ML-HSE06 hybrid DFT gives the Ba₂SnP₂(0 0 1) surface [P2₁/c, No. 14] (from the bulk band edges) an ionization potential (IP) of 3.28 eV.
ML-r2SCAN meta-GGA predicts that Y2Ge2O7 [Pnma] (remark: without LO-TO splitting) has a highest-frequency Γ mode without LO–TO splitting of 873 cm^-1.
ML-r2SCAN with HSE06's shift predicts that Si-B-Ca-O-N glass (cation ratio Si:B:Ca = 74:16:10, N/(N+O) = 0.39) (remark: a learned potential made the glass; this method failed a lab check) has a predicted Tauc bandgap Eg of 5.29 eV.
ML-r2SCAN+rVV10 predicts that bilayer TaFeTe4 (remark: this method failed a lab check) has a work of separation of 0.360 J m⁻².
ML-HSE06 hybrid DFT gives TeSiO5 [C2/c] a formation energy from the elements of -1.67 eV/atom.
ML-HSE06 hybrid DFT gives the (101) surface of LaAgGaTaO6 [P21] (from the bulk band edges) an ionization potential (IP) of 6.58 eV.
ML-r2SCAN+rVV10 predicts that Pt(111) on Ta2B(101) (CuAl2 structure) (remark: this method failed a lab check) has a work of separation of 5.40 J m⁻².
ML-DD-r2SCANH with spin-orbit coupling gives Tl2O3 [Fdd2] a predicted bandgap of 0.65 eV.
ML-r2SCAN meta-GGA gives BaGeSi [P6̄m2, No. 187] a Drude plasma energy ħΩ_p of 4.26 eV.
ML-HSE06 + spin-orbit coupling predicts that In₀.₉₃₇₅Ga₀.₀₆₂₅As₀.₃₁₂₅P₀.₆₈₇₅/In₀.₅Al₀.₅As₀.₀₆₂₅P₀.₉₃₇₅ grown on InAs(110) (remark: this method failed a lab check) has a conduction band offset (second layer relative to the first layer) of 0.47 eV.
ML-r2SCAN with HSE06 band edges gives the CoGa/c-BN(110) metal-semiconductor junction (remark: this method failed a lab check) a Schottky barrier to the conduction band of 2.90 eV.
ML-DFT (PBEsol) predicts that Co5Ni [P-62m] has an electron-phonon resistivity at 300 K of 2.71 μΩ·cm.
ML-r2SCAN+rVV10 predicts that P-3m1 HfS2(0001) on Pmc21 InGaN2(010) [wurtzite (10-10)], fit 3 (remark: this method failed a lab check) has a work of separation of 0.51 J m⁻².
ML-r2SCAN meta-GGA predicts that the Sn₃N₅(1 1 0) surface [P4₂/m, No. 84] has a work function Φ of 4.79 eV.
ML-HSE06 hybrid DFT predicts that Cs₂TiO(P₂O₇) [Pnma, No. 62] has a predicted bandgap of 5.26 eV.
ML-r2SCAN with HSE06's shift gives Te-K-P-O-N glass (cation ratio Te:K:P = 85:9:6, N/(N+O) = 0.74) (remark: a learned potential made the glass; this method failed a lab check) a predicted Tauc bandgap Eg of 2.17 eV.
ML-r2SCAN meta-GGA gives ZnLa₂Al₂O₇ [I4/mmm, No. 139] a shear elastic modulus of 101 GPa.
ML-r2SCAN meta-GGA predicts that the AgCuTiS₃(0 1 0) surface [P2₁/m, No. 11] (from the bulk band edges) has an ionization potential (IP) of 5.31 eV.
ML-r2SCAN+rVV10 gives the Mg₂BeSiGe₂As₆(1 0 1) surface [P1, No. 1] an ionization potential (IP) of 5.09 eV.
ML-r2SCAN+rVV10 gives LaSrHfOx glass (La:Sr:Hf = 41:35:24) (remark: a learned potential made the glass) a formation energy relative to the pure elements of -3.53 eV/atom.
ML-r2SCAN+rVV10 with HSE06 band edges gives Ga(010) on CaZrO3(001) (orthorhombic perovskite structure) a Schottky barrier to the conduction band of 1.61 eV.
ML-r2SCAN meta-GGA predicts that ZrMnZn₂Co₄ [Fm3̄m, No. 225] has a B0 of 145 GPa.
ML-r2SCAN meta-GGA gives the Ca₅Al₂As₆(0 4 1) surface [Pbam, No. 55] a surface energy γ of 0.76 J m⁻².
ML-r2SCAN meta-GGA predicts that Ca and Ag on each other's sites in Sr3CaAl4Ag12 [R3] (charge: 0) has a formation energy of a close antisite pair of 0.91 eV.